- tetragonal trititanium aluminide in I4/mcm, no. 140, (101) surface: ML-RPBE adsorption energy of O by RPBE -3.15 eV
- Sc5SnS4 in I4/m, (310) surface: an ML model of the study of adsorption in HSE06+D4 (starting from r²SCAN+rVV10's structures) adsorption energy of H by HSE06+D4 0.07 eV
- cubic Cu7Ir2Mg2 in Fd-3m, no. 227, (111) surface: ML-RPBE adsorption energy of CO by RPBE -1.86 eV
- tetragonal PtSnY2 in P4/mmm, no. 123, (001) surface: ML-r2SCAN meta-GGA adsorption energy of H by r2SCAN -0.69 eV
- tetragonal Mg2Ni9V in P4/mmm, no. 123, (100) surface: ML-RPBE adsorption energy of H by RPBE -0.68 eV
- PrRh3C in Pm-3m, (111) surface: an ML model of the study of adsorption in HSE06+D4 (starting from r²SCAN's structures) adsorption energy of S by HSE06+D4 -2.78 eV
- triclinic BCsNiPt14S2 in P1, no. 1, (001) surface: an ML model of the study of adsorption in HSE06+D4 (starting from r²SCAN+rVV10's structures) adsorption energy of O by HSE06+D4 1.84 eV
- rhombohedral As7BiMo7 in R3m, no. 160, (01-12) surface: an ML model of the study of adsorption in HSE06 (starting from r²SCAN's structures) adsorption energy of H by HSE06 -0.57 eV
- orthorhombic Er3Nb3Pb8Pu10Sn3 in Pmm2, no. 25, (100) surface: ML-r2SCAN meta-GGA adsorption energy of H by r2SCAN -0.90 eV
- monoclinic As4Ni4Zr3 in Pm, no. 6, (012) surface: ML-RPBE adsorption energy of S by RPBE -1.95 eV
- trigonal Co2CuNi2 in P-3m1, no. 164, (0001) surface: an ML model of the study of adsorption in HSE06 (starting from r²SCAN+rVV10's structures) adsorption energy of CO by HSE06 -1.41 eV
- Nb2GdTaO6 in C2/m, (100) surface: ML-BEEF-vdW, on RPBE's structures adsorption energy of S by BEEF-vdW -1.82 eV
- TiSi2 in Cmc21, (310) surface: an ML model of the study of adsorption in HSE06+D4 (starting from r²SCAN's structures) adsorption energy of S by HSE06+D4 -2.15 eV
- Al8Co13IrPd8 in I4/m, (231) surface: ML-RPBE adsorption energy of CO by RPBE -1.73 eV
- tetragonal Cu4MnSc5 in P4/mmm, no. 123, (221) surface: an ML model of the study of adsorption in HSE06 (starting from r²SCAN's structures) adsorption energy of H2O by HSE06 -0.91 eV
- cubic Cu4YZn in F-43m, no. 216, (311) surface: ML-r2SCAN meta-GGA adsorption energy of CH3 by r2SCAN 0.16 eV
- Pt6Ga5 in C2/m, (023) surface: ML-RPBE adsorption energy of N by RPBE 1.19 eV
- tetragonal GaPd2Te in P4/nmm, no. 129, (001) surface: ML-r2SCAN meta-GGA adsorption energy of F by r2SCAN 0.89 eV
- tetragonal dysprosium disulfide in P4/nmm, no. 129, (111) surface: ML-r2SCAN meta-GGA adsorption energy of NH2 by r2SCAN -0.06 eV
- Mg3MnVO5 in Cm, (010) surface: ML-RPBE adsorption energy of H by RPBE 0.06 eV
- tetragonal InTi in P4/mmm, no. 123, (110) surface: an ML model of the study of adsorption in HSE06+D4 (starting from r²SCAN's structures) adsorption energy of H by HSE06+D4 -0.59 eV
- cubic NiSc in Pm-3m, no. 221, (110) surface: ML-RPBE adsorption energy of OH by RPBE -1.67 eV
- rhombohedral NiSbSi2 in R-3m, no. 166, (11-23) surface: ML-RPBE adsorption energy of H by RPBE -0.20 eV
- Y4InTe3 in Cmcm, (010) surface: ML-r2SCAN meta-GGA adsorption energy of HCOO by r2SCAN -3.01 eV
- orthorhombic AlTa4W3 in Pmmm, no. 47, (122) surface: ML-RPBE adsorption energy of COOH by RPBE -1.77 eV
- orthorhombic strontium titanium oxide in Amm2, no. 38, (010) surface: an ML model of the study of adsorption in HSE06+D4 (starting from r²SCAN's structures) adsorption energy of F by HSE06+D4 0.32 eV
- orthorhombic LaRhZn3 in Cmcm, no. 63, (011) surface: an ML model of the study of adsorption in HSE06 (starting from r²SCAN's structures) adsorption energy of H by HSE06 -0.43 eV
- cubic InNi2Y in Fm-3m, no. 225, (110) surface: ML-RPBE adsorption energy of CO by RPBE -1.79 eV
- Sc2HfN in C2221, (130) surface: ML-RPBE adsorption energy of H by RPBE -1.11 eV
- In2PbAs in P-6m2, (10-10) surface: ML-BEEF-vdW, on RPBE's structures adsorption energy of HCOO by BEEF-vdW -0.90 eV
- cubic scandium trialuminide in Pm-3m, no. 221, (111) surface: ML-RPBE adsorption energy of OH by RPBE -1.12 eV
- orthorhombic CuLaZn in Pnma, no. 62, (210) surface: ML-r2SCAN meta-GGA adsorption energy of N by r2SCAN -1.37 eV